Formula	Space group	Theory	Remark	Result
U2Sb2S	P-6	ML-r2SCAN	-	real part of the relative permittivity at 633 nm 6.9
FeAg3	I4/mmm	ML-r2SCAN	-	magnetic moment 0.007 μB per atom
Ba-Mg-Pt-La compound Ba2MgPt3La4	P-4m2	ML-r²SCAN+rVV10	-	first (lowest) plasmon energy 10.1 eV
YAgOS	R-3m	ML-r²SCAN shifted to the HSE06 gap	-	refractive-index anisotropy at 589 nm 0.041
Ir-Y-Zn compound IrYZn2	Amm2	ML-r2SCAN	-	wavelength of the dip in R(λ) 481 nm
CaZr4O8	P-1	ML-HSE06	-	sub-gap reflectivity R 0.141
Ca-Pt-Bi compound CaPtBi	P6_3/mmc	ML-r²SCAN+rVV10	probably metallic, and in good metals electrons carry most of the heat	amorphous limit of the lattice thermal conductivity 0.400 W/mK
CaAu2O4 (calcium gold oxide)	Cmmm	ML-r2SCAN	-	volume 14.4 A^3/atom